Estimated by a model fitted to DFT

| formula | method | remark | work of separation [J/m²] |
|---|---|---|---|
| ZnSnAs$_2$ (110)/Ge (100) interface | ML-estimated r²SCAN+rVV10 | - | 1.23 |
| LaZn$_5$ (0001)/TiAl (001) interface | ML-estimated r²SCAN+rVV10 | - | 3.72 |
| Ce (001)/Pt-terminated PtCoO$_2$ (0001) interface | ML-estimated r²SCAN+rVV10 | this method has passed no lab check, and failed one on pairs that react | 5.7 |
| CuS$_2$ (100)/V$_2$B$_3$ (010) interface | ML-estimated r²SCAN+rVV10 | - | 4.37 |
| MoB$_2$ (01-12)/HfS$_2$ (0001) interface | ML-estimated r²SCAN+rVV10 | this method failed a lab check: work of separation | 1.16 |
| LaCu$_2$ (10-11)/GeS (100) interface | ML-estimated r²SCAN+rVV10 | this method failed a lab check: work of separation | 1.38 |
| PrMg$_2$ (100)/Cu$_2$CdGeTe$_4$ (001) interface | ML-estimated r²SCAN+rVV10 | this method failed a lab check: work of separation | 2.2 |
| Cr$_2$AlC (10-10)/Mg (0001) interface | ML-estimated r²SCAN+rVV10 | - | 1.79 |
| Ti$_3$Al (0001)/FePt (001) interface | ML-estimated r²SCAN+rVV10 | - | 5.13 |
| YB$_4$ (100)/Mg$_2$Sn (111) interface | ML-estimated r²SCAN+rVV10 | this method failed a lab check: work of separation | 1.64 |
| TlInS$_2$ (10-12)/NaMgF$_3$ (001) interface | ML-estimated r²SCAN+rVV10 | - | 0.5 |
| HfB$_2$ (0001)/MoGe$_2$ (100) interface | ML-estimated r²SCAN+rVV10 | - | 4.17 |